Compound, Space group, Method, Interband ε2 (1.25 eV)
Sr2AgZn4Ga3, P-4m2, ML-DFT-r2SCAN, 22.9
CoDyHfPSb, Pnnm, ML-r2SCAN+rVV10, 20.2
Au4NiY3, R-3m, ML-DFT-r2SCAN, 18.1
Bi5Rh2Sr4, P2/m, ML-r2SCAN+rVV10, 21.1
BaY10Zn2, Fmmm, ML-DFT-r2SCAN, 28.3
Ca3MgPd2, P21/m, ML-DFT-r2SCAN, 22.4
Mn2NiSe3, P21/m, ML-r2SCAN+rVV10, 8.2
BaCaCu2Rh2Si3, P63/mmc, ML-DFT-r2SCAN, 19.0
AlPd4, Pnma, ML-DFT-r2SCAN, 34.6
O2Ti3Zn, P63/mmc, ML-DFT-r2SCAN, 36.3
B2Mn6Nb5Si2Zn2, I4mm, ML-DFT-r2SCAN, 34.4
Rh5Si2SnY2, P4/mbm, ML-DFT-r2SCAN, 22.7